Please note that all values here are machine-learned estimates of the indicated method's results, not actual calculations or measurements. Some random noise has been added.

For Pt_Ga-Si_Ga in zinc-blende gallium arsenide, the ML-estimated HSE binding energy (positive if they attract) (between neutral defects) is about 0.2 eV.
The ML-estimated HSE data give the E_bind (positive = bound) for neutral pair from neutral constituents for a substitutional As impurity at the P site neighboring a substitutional Ta impurity at the In site in zinc-blende InP as 0.9 eV.
The binding energy of the complex (energy released on pairing) for neutral pair from neutral constituents for the Mnᵢ-Alᵢ associate in β-silicon nitride (P6₃/m), according to ML-estimated HSE, is about 1.9 eV.
Within ML-estimated r²SCAN, the dopant segregation energy (positive if the dopant prefers the semiconductor interior to every interface site) for C on a host lattice site sitting between the a-Ta0.7La0.3O2.2 film and the Si(100) surface (remark: an idealized interface; a learned potential made the glass) comes to -0.98 eV.
ML-estimated r²SCAN predicts the relaxed adhesion energy (work per area to split the interface, minimized over which surface keeps the impurity) for Au(111) on TiN(001) with 13.4 F atoms per square nanometre where the two meet (remark: not checked against measurements) to be 0.3 J/m2.
The binding energy (positive if they attract) (between neutral defects) for interstitial Nb complexed with interstitial Hf in diamond-cubic Ge, according to ML-estimated HSE, is 2.26 eV.
Our ML-estimated r²SCAN estimate of the bulk-to-interface segregation energy for interstitial Au sitting between the a-Ga0.9Al0.1O1.5 film and the Si(100) surface (remark: an idealized interface; a learned potential made the glass) is -1.29 eV.
Note on Ru(0001) bonded to Zr-terminated CaZrO3(010) with F at a coverage of 0.60 ML in between (remark: not checked against measurements): film-substrate work of separation (including relaxation, with the impurity remaining on the surface where it is more stable) with ML-estimated r²SCAN is about 1.4 J/m2.
For the Sb_Mo substitutional defect adjacent to the As_Se substitutional defect in monolayer MoSe2 (remark: all defects neutral), the pair binding energy expected from ML-estimated HSE is 0.74 eV.
Result for As on Ti's site next to Cr on Ti's site in rutile TiO2 (P42/mnm), ML-estimated HSE level, pairing energy (neutral pair from neutral constituents, > 0 is attractive): 2.7 eV.
Using ML-estimated r²SCAN, we find that the energy of segregation (dopant at the optimal interface site minus dopant in the semiconductor) for an interstitial B atom at the buried interface of a-ScTaO4-covered SiGe(100) (remark: an idealized interface; a learned potential made the glass) is -2.8 eV.
At the ML-estimated r²SCAN level, the dopant segregation energy for a-TiZrO4 on Ge(100) with one Li atom in an interstitial position at the interface (remark: an idealized interface; a learned potential made the glass) is -2.26 eV.
In the ML-estimated r²SCAN description of a single W interstitial at the interface of Pb on Si(111) (remark: an idealized interface), the best-site segregation energy is about -1.2 eV.
The segregation energy (final minus initial energy as the dopant leaves the semiconductor interior for the best interface site) obtained with ML-estimated r²SCAN for one Be atom in place of a host Si atom at the interface between IrSi and SiGe(100) (remark: an idealized interface) is -0.9 eV.
Within ML-estimated HSE, the binding energy Eb (neutral pair from neutral constituents, positive means attraction) for N_i–Co_i in zinc-blende SiGe (ordered mixed crystal) comes to 1.76 eV.
Here the binding energy Eb (neutral defects, energy released on pairing) for a complex of Ta in an interstitial position and Cd on the Ge site in zinc-blende Si0.5Ge0.5 (an ordered alloy) is given by ML-estimated HSE as 1.9 eV.
Note on the TiN(001)/baddeleyite-structured HfO2(111) interface after the addition of 9.2 atoms/nm² of S (remark: this method failed a lab check: a work of adhesion's change between two substrates): relaxed work of adhesion with ML-estimated r²SCAN+rVV10 is about 0.3 J/m2.
